Ge(110)–Zr2Cu interface / ML-r2SCAN with HSE06 band edges (remark: this method failed a lab check) / electron barrier 0.56 eV
hexagonal Ru6Nb7B8 in P6/m, boron diffusing interstitially, path: the easiest / ML-r2SCAN on a learned potential's paths / migration barrier 0.99 eV
As2O3 in Pccn, Sn on As's site / ML-DD-RSH-CAM (remark: further charges may be stable) / transition level above valence band (+1/0) 1.79 eV
tetragonal Al4MnCdS8 in P-4 / ML-r2SCAN+rVV10 / mean electron effective mass 1.09 m_e